In place of calculations or measurements, all entries below give a machine-learned model's estimate of what the named method would yield. Some random noise has been added.

The ML-r2SCAN functional places the interfacial work of separation (both surfaces relaxed, impurity retained by the one that binds it more strongly) for Rh(001) on SiC(10-10) (4H structure) with F at 0.92 monolayer coverage between them (remark: not checked against measurements) at 0.03 J/m2.
Entry for an overlayer of Pd(001) on SnO2(110) (rutile structure) with Mg at a dose of 5.8e14 cm^-2 at the buried interface (remark: not checked against measurements): ML-r2SCAN film-substrate work of separation (including relaxation, with the impurity remaining on the surface where it is more stable) = 1.91 J/m².
For an overlayer of Ni(111) on Bi2O3(-101) (bismite structure) with C at 8.3 atoms per nm² at the buried interface (remark: not checked against measurements), ML-r2SCAN gives the relaxed interfacial work of separation as 0.6 J/m².
For the Bi(0001)/Al2O3(0001) (corundum structure) stack with B at a dose of 1.2e15 cm^-2 between the layers (remark: this method failed a lab check: a work of adhesion's change between two substrates), the ML-r2SCAN+rVV10 separation energy per unit area (after relaxation, impurity kept on the side that minimizes the energy) is 0.77 J/m2.
The ML-r2SCAN+rVV10 functional places the impurity-modified work of separation for the Zn(0001)/C-ended WC(0001) (tungsten carbide structure) stack with 13.7 atoms/nm² of H between the layers (remark: this method has passed no lab check, and failed one on pairs that react) at 0.52 J/m².
Using ML-r2SCAN+rVV10, we find that the relaxed work of separation for V(110) in contact with NiSi2(110) (fluorite structure) across an interface containing C at an areal density of 4.9 nm^-2 (remark: this method has passed no lab check, and failed one on pairs that react) is 3.5 J/m².
The ML-r2SCAN+rVV10 data give the relaxed work of separation (cost per unit area of detaching the film, with the impurity on the more favourable face) for an interface holding C at a dose of 4.0e14 cm^-2 between Os(0001) and rhenium diboride-type ReB2(11-20) (remark: this method has passed no lab check, and failed one on pairs that react) as 5.04 J/m².
The ML-r2SCAN+rVV10 data give the work of separation (relaxed, with the impurity staying on whichever surface gives the lower energy) for Pt(001) in contact with ZrO2(001) (tetragonal zirconia structure) across an interface containing 4.6 atoms of F per square nanometre (remark: this method failed a lab check: a work of adhesion's change between two substrates) as 1.9 J/m2.
The ML-r2SCAN+rVV10 data give the relaxed interfacial work of separation for W(110)/Ta-ended TaN(10-12) (tungsten carbide structure) with an amount of F equivalent to 0.58 ML between film and substrate (remark: this method has passed no lab check, and failed one on pairs that react) as about 1.9 J/m².
Evaluating the work of separation (relaxed, with the impurity staying on whichever surface gives the lower energy) for the Mg(0001)/V-ended V3Si(001) (A15 structure) interface after the addition of a sheet density of 9.2e14 B atoms per cm² (remark: not checked against measurements) with ML-r2SCAN gives 2.2 J/m².
The ML-r2SCAN+rVV10 number for the work of separation (relaxed separated slabs minus the joined interface, per unit area, with the impurity on its preferred side) of Os(0001) on CaF2(111) (fluorite structure) with H at 0.15 monolayer coverage between them (remark: this method failed a lab check: a work of adhesion's change between two substrates) is 0.53 J/m².
What does ML-r2SCAN+rVV10 give for the relaxed adhesion energy (work per area to split the interface, minimized over which surface keeps the impurity) of NiAl(110) on ThO2(111) (fluorite structure) with 6.3 atoms/nm² of Cl between them (remark: this method failed a lab check: a work of adhesion's change between two substrates)? about 0.55 J/m².
ML-r2SCAN+rVV10 relaxed adhesion energy (work per area to split the interface, minimized over which surface keeps the impurity) for Pb(001) bonded to NiSi(011) (MnP structure) with 12.1 atoms of B per square nanometre in between (remark: this method has passed no lab check, and failed one on pairs that react): 0.97 J/m2.
The ML-r2SCAN prediction for the separation energy per unit area (after relaxation, impurity kept on the side that minimizes the energy) of Ir(111) on antifluorite-type Na2O(111) with C at a dose of 7.7e14 cm^-2 between them (remark: not checked against measurements) is about 0.50 J/m2.
Checked the ML-r2SCAN work of separation (relaxed, with the impurity staying on whichever surface gives the lower energy) for an interface holding 7.9e14 Mg atoms per square centimetre between Ru(0001) and BaO-ended cubic perovskite-type BaSnO3(001) (remark: not checked against measurements) and got about 0.8 J/m2.
